Surrogate-model predictions

zinc-blende SiGe (F-43m), S on Ge's site next to interstitial H, an ordered alloy | surrogate HSE06 hybrid DFT | binding energy (positive if they attract) (S_Ge(0) + H_i(-1) → S_Ge–H_i(-1)) 0.79 eV
NiSi2 (Fm-3m), vacancy-mediated molybdenum diffusion on the silicon sublattice, fluorite-type | ML-estimated r2SCAN meta-GGA | migration barrier 1.99 eV
beta-N4Si3, carbon–carbon defect pair (C_{N}–C_{Si}) | ML-predicted HSE06 hybrid DFT (remark: shallow levels aren't counted) | transition level above valence band (+2/+1) 0.46 eV
β-Ga2O3 (C2/m), Se on O's site next to Zn on Ga's site | estimated HSE06 hybrid DFT (remark: shallow levels aren't counted) | transition level below conduction band (+1/-1) 2.25 eV
alpha-quartz GeO2, lithium–zirconium defect pair (Li_{Ge}–Zr_{Ge}) | surrogate HSE06 hybrid DFT (remark: shallow levels aren't counted) | transition level above valence band (+2/+1) 0.42 eV
O2Zr (P4_2/nmc), C_{i} migration, tetragonal, -2 charge state | ML-HSE06 hybrid DFT | migration barrier 1.62 eV
BN (F-43m), K_{i} migration, zinc-blende, +1 charge state | ML-estimated HSE06 hybrid DFT | migration barrier 1.84 eV
α-quartz SiO2 (P3221), As on O's site next to interstitial K | ML-predicted HSE06 hybrid DFT (remark: shallow levels aren't counted) | transition level above valence band (0/-2) 7.16 eV
cubic O3Y2 (Ia-3), tellurium–tungsten defect pair (Te_{O}–W_{Y}) | ML-predicted HSE06 hybrid DFT | binding energy (positive if they attract) (between neutral defects) 1.32 eV
theta-Al2O3 (C2/m), As on O's site next to Ta on Al's site | ML-HSE06 hybrid DFT | binding energy (positive if they attract) (Fermi level at the conduction band's bottom) 0.61 eV
bixbyite In2O3, titanium–chromium defect pair (Ti_{In}–Cr_{i}) | ML-predicted HSE06 hybrid DFT | binding energy (positive if they attract) (Ti_In(+1) + Cr_i(+3) → Ti_In–Cr_i(+4)) -0.83 eV
GaN, fluorine–molybdenum defect pair (F_{N}–Mo_{Ga}) | ML-predicted HSE06 hybrid DFT (remark: shallow levels aren't counted) | transition level above valence band (+1/0) 2.53 eV
AlN, iron–strontium defect pair (Fe_{Al}–Sr_{Al}) | ML-HSE06 hybrid DFT | binding energy (positive if they attract) (Fermi level at the conduction band's bottom) -0.34 eV
OZn, barium–scandium defect pair (Ba_{Zn}–Sc_{Zn}) | ML-estimated HSE06 hybrid DFT | binding energy (positive if they attract) (Fermi level at mid-gap) 0.1 eV
Pt, vacancy-mediated zinc diffusion on the platinum sublattice | ML-predicted r2SCAN meta-GGA | migration barrier 1.21 eV
monoclinic HfO2, iron–lithium defect pair (Fe_{i}–Li_{i}) | surrogate HSE06 hybrid DFT | binding energy (positive if they attract) (Fe_i(0) + Li_i(+1) → Fe_i–Li_i(+1)) 0.21 eV
tetragonal SrTiO3 (I4/mcm), B on Ti's site next to interstitial N | ML-predicted HSE06 hybrid DFT (remark: shallow levels aren't counted) | transition level above valence band (0/-1) 2.08 eV
SeZn, carbon–fluorine defect pair (C_{Se}–F_{Se}) | ML-predicted HSE06 hybrid DFT (remark: shallow levels aren't counted) | transition level above valence band (+1/0) 0.31 eV
CaF2 (Fm-3m), Pd_{i} migration, fluorite-type, neutral | ML-estimated HSE06 hybrid DFT | migration barrier 0.77 eV
SiC (F-43m), N migration by the interstitial mechanism, 3C, charge -1 | ML-estimated r2SCAN meta-GGA | migration barrier 2.34 eV
FOY (R-3m), Se_{i} migration, rhombohedral, +6 charge state | ML-predicted HSE06 hybrid DFT | migration barrier 2.87 eV
cubic Sc2O3 (Ia-3), Ag on Sc's site next to F on O's site | surrogate HSE06 hybrid DFT (remark: shallow levels aren't counted) | transition level above valence band (-1/-3) 5.57 eV
anatase O2Ti, scandium–nitrogen defect pair (Sc_{Ti}–N_{i}) | ML-HSE06 hybrid DFT | binding energy (positive if they attract) (Sc_Ti(-1) + N_i(+1) → Sc_Ti–N_i(0)) 0.31 eV
GaInO4Zn (P2/m), magnesium–lithium defect pair (Mg_{Ga}–Li_{i}), alloy in an ordered configuration | ML-HSE06 hybrid DFT (remark: shallow levels aren't counted) | transition level above valence band (+1/0) 0.04 eV
zinc-blende ZnS (F-43m), Ti on Zn's site next to a vacancy of S | ML-estimated HSE06 hybrid DFT | binding energy (positive if they attract) (Ti_Zn(0) + v_S(0) → Ti_Zn–v_S(0)) 0.84 eV
MgO (Fm-3m), As on O's site next to Re on Mg's site | estimated HSE06 hybrid DFT (remark: shallow levels aren't counted) | transition level above valence band (-1/-2) 6.34 eV
GaP, As_{i} migration, +2 charge state | ML-predicted r2SCAN meta-GGA | migration barrier 0.94 eV
HfO4Zr (Pc), magnesium–selenium defect pair (Mg_{Hf}–Se_{O}), alloy in an ordered configuration | estimated HSE06 hybrid DFT (remark: shallow levels aren't counted) | transition level above valence band (0/-2) 2.4 eV
A-La2O3, lithium–manganese defect pair (Li_{La}–Mn_{La}) | estimated HSE06 hybrid DFT (remark: shallow levels aren't counted) | transition level above valence band (-2/-3) 2.81 eV
HfSiO4 (I41/amd), B on Si's site next to Sn on Hf's site | estimated HSE06 hybrid DFT | binding energy (positive if they attract) (B_Si(-1) + Sn_Hf(-2) → B_Si–Sn_Hf(-3)) -0.41 eV
InP, zirconium–carbon defect pair (Zr_{In}–C_{i}) | ML-HSE06 hybrid DFT | binding energy (positive if they attract) (Zr_In(+1) + C_i(+2) → Zr_In–C_i(+3)) -0.35 eV
zinc-blende GaAs (F-43m), Nb on Ga's site next to Se on As's site | ML-predicted HSE06 hybrid DFT (remark: shallow levels aren't counted) | transition level above valence band (+2/+1) 0.16 eV